Machine-learning estimates, not calculations

Task: estimate the ML-estimated r²SCAN+rVV10 result for ZrRh₃(110) on MnF₂(100) (remark: this method failed a lab check: work of separation).
Answer: interface separation energy 1.57 J m-2

Task: estimate the ML-estimated r²SCAN+rVV10 result for cubic ZrO₂(110) on BaPbO₃(121).
Answer: interface separation energy 2.04 J m-2

Q: What does ML-estimated r²SCAN+rVV10 give for hexagonal MoTe₂(0001) on LaOS(110)?
A: The interface separation energy is 0.41 J m-2.

Task: estimate the ML-estimated r²SCAN+rVV10 result for NaInS₂(10-14) on orthorhombic perovskite BaTiO₃(010).
Answer: interface separation energy 0.67 J m-2